Estimated by a model fitted to DFT

hexagonal La (0001) on tetragonal PdHg (110)
functional: surrogate r2SCAN+rVV10
work of separation: 2.41 J/m²

rhombohedral PtCoO$_{2}$ (0001) on rhombohedral KLaTe$_{2}$ (0001)
functional: surrogate r2SCAN+rVV10
remark: this method failed a lab check: work of separation
work of separation: 1.07 J/m²

monoclinic Co$_{2}$Al$_{9}$ (001) on tetragonal BaHCl (101)
functional: surrogate r2SCAN+rVV10
remark: this method failed a lab check: work of separation
work of separation: 0.85 J/m²

cubic SrO (100) on tetragonal PrOCl (001)
functional: surrogate r2SCAN+rVV10
work of separation: 0.29 J/m²

P-6m2 MoC(11-20) on C2/m TiO(001)
functional: surrogate r2SCAN+rVV10
work of separation: 3.43 J/m²

hexagonal BaAg$_{5}$ (0001) on hexagonal TaS$_{2}$ (0001)
functional: surrogate r2SCAN+rVV10
work of separation: 1.72 J/m²

orthorhombic HfSi (110) on cubic ZnS (110)
functional: surrogate r2SCAN+rVV10
remark: this method failed a lab check: work of separation
work of separation: 1.35 J/m²

Al(111) on TaSi2(0001) (C40 structure)
functional: surrogate r2SCAN+rVV10
remark: this method has passed no lab check, and failed one on pairs that react
work of separation: 2.94 J/m²